Properties predicted by machine learning for real and hypothetical materials (not first-principles results)

Calculations on a-Ge<sub>38</sub>S<sub>51</sub>Sb<sub>11</sub> with ML-r2SCAN+rVV10 (remark: a learned potential made the glass) yield a formation energy of -0.17 eV atom⁻¹. Calculations on a-Ga<sub>0.68</sub>Ta<sub>0.18</sub>Al<sub>0.14</sub>O<sub>x</sub>N<sub>y</sub> (N/(N+O) = 0.45) with ML-r2SCAN+rVV10 (remark: a learned potential made the glass) yield a formation energy of -1.66 eV atom⁻¹. With ML-r2SCAN+rVV10, we obtain for amorphous Si88Fe12 oxide (remark: a learned potential made the glass) a formation energy of -2.90 eV atom⁻¹. With ML-r2SCAN+rVV10, we obtain for amorphous Pb74La26 oxide (remark: a learned potential made the glass) a formation energy of -1.87 eV atom⁻¹.